Estimates, from a fitted model

Q: What is the ML-estimated formation enthalpy of IrNa2?
A: 0.14 eV/atom. Q: What is the ML-estimated E_g of Cd0.85Sn0.15Te (Fm-3m, #225)?
A: 0.69 eV. Q: What is the ML-estimated formation enthalpy of Ga3Y?
A: -0.78 eV/atom. Q: What is the ML-estimated E_g of RbCeCdTe3?
A: 2.28 eV. Q: What is the ML-estimated Debye characteristic temperature of Ge4OTe2?
A: 190 kelvins. Q: What is the ML-estimated elastic stiffness c_44 of Cd0.1Mg0.9O (space group Fm-3m)?
A: 130 gigapascals. Q: What is the ML-estimated out-of-plane lattice constant of Be2CsBS3F2 (R32, #155)?
A: 28.24 Å. Q: What is the ML-estimated lattice constant a of Pt2Mg20La [Fd-3m, #227]?
A: 1.300 nm.